Estimates, from a fitted model

For each compound: ML-estimated average atomic volume [Å³]; ML-estimated enthalpy of formation [eV/atom]; ML-estimated Youngs modulus [GPa]
BrCuLaO7Ta2, 14.4, -2.8, 127
O6PbTaYb, 12.7, -2.7, 169
TlGdZnSe3, 27, -1.3, 49.7
Cr2F12Pb3, 14.1, -2.7, 59
Ba3Lu2Al3F21, 13.2, -4.1, 80
In3NaO6Zn, 12.2, -1.9, 144
Sb5Sm3Zr, 26, -1.1, 101
Ga3Hg, 20, -0.01, 49.2
P21/c Rb2H2C3S2O7F6, 14.5, -1.6, 16.2
Mg0.98Nd0.02Sn4Ru, 21, -0.25, 127
MnRhSi, 13.9, -0.64, 189
Mo0.94W0.06N0.98, 10.1, -0.49, 496
Bi6Dy3F11O14W2, 13.9, -2.6, 99
Br7C8ClFNO, 21, -0.06, 10.8
Al2AsNb3, 16.4, -0.56, 251
GaO6RbSe2, 15.6, -1.5, 55
GaO4RbSn, 16.9, -2.1, 72
Ga0.9Hg0.1Sb0.91Te0.09, 29, -0.21, 71
Cu2Na7O9PbTa, 13.6, -1.8, 79
NiSbRh2, 14.1, -0.35, 176
P-1 S11Tl4V2, 25, -0.49, 26.7
NbSnRh0.9Pd0.1, 19.1, -0.50, 171
LiLaV2O7, 13.2, -2.8, 79
Pmmn Cu2Ge5Yb4, 20, -0.64, 96